Values estimated by a neural network for known or invented materials:

| Compound | Space group | System | Method | Remark | Result |
|---|---|---|---|---|---|
| RbNaO | Pnma | at 300 K | ML-DFT-r2SCAN | - | isotopically pure lattice thermal conductivity 1.61 W/(m K) |
| Ba3SnO5 | P21 | - | ML-r2SCAN+rVV10 | - | bulk modulus 65 GPa |
| P63/mmc Re(10-11) on Pmc21 AlGaN2(100) [wurtzite (11-20)] | - | - | ML-r2SCAN+rVV10 with HSE06 band edges | this method failed a lab check | electron barrier 1.79 eV |
| amorphous Si0.43Ta0.38Al0.19O1.55N0.364 | - | - | an ML model of a learned potential | - | density 4.57 g/cm³ |
| Li2CeYF8 | I-4 | - | ML-r2SCAN+U | - | energy of formation -3.92 eV/atom |
| Ti3Rh5/AlGaN2 (0001) interface | - | - | ML-r2SCAN with HSE06 band edges | this method failed a lab check | electron barrier 1.71 eV |
| CaAu4Al3 | P4/mmm | - | ML-DFT-r2SCAN | - | bulk modulus 95 GPa |
| HfSn | Cmcm | (111)-oriented surface | ML-DFT-r2SCAN | - | work function 4.29 eV |
| CuNaF6 | R-3 | - | ML-DFT-r2SCAN | - | shear modulus 13.9 GPa |
| amorphous Ni63Hf37 oxynitride with 27% N | - | - | ML-DFT-r2SCAN | a learned potential made the glass | static dielectric constant 18.3 |
| HfPt2 | Cmmm | - | ML-DFT-r2SCAN | - | estimated band gap 0.00 eV |
| Ga3AlTe4 | P3m1 | point defect Te_Ga | ML-r2SCAN with HSE06 band edges | further charges may be stable | transition level above valence band (0/-1) 0.42 eV |